Machine-learning estimates, not calculations

1. FeCo(110)/trigonal La₂O₃(011̄1): ML-estimated r2SCAN+rVV10 (remark: this method failed a lab check: work of separation) work of separation (WoS) 1.4 J/m²
2. I4/mmm TaNi2(001) on Im-3m Na(110): ML-estimated r2SCAN+rVV10 work of separation (WoS) 1.7 J/m²
3. ScNi₂(111)/AlSb(111)A: ML-estimated r2SCAN+rVV10 (remark: this method failed a lab check: work of separation) work of separation (WoS) 2.7 J/m²
4. P6/mmm BaAg5(0001) on Im-3m Na(100): ML-estimated r2SCAN+rVV10 work of separation (WoS) 1.1 J/m²
5. Au(110)/Zr₅Al₃C(0001): ML-estimated r2SCAN+rVV10 work of separation (WoS) 3.8 J/m²
6. TaS₂(0001)/CaO(100): ML-estimated r2SCAN+rVV10 (remark: this method failed a lab check: work of separation) work of separation (WoS) 0.6 J/m²
7. PbTe(110)/CuGaSe₂(110): ML-estimated r2SCAN+rVV10 work of separation (WoS) 0.5 J/m²
8. NbAu₂(101̄0)/Co₂FeAl(111): ML-estimated r2SCAN+rVV10 work of separation (WoS) 5.4 J/m²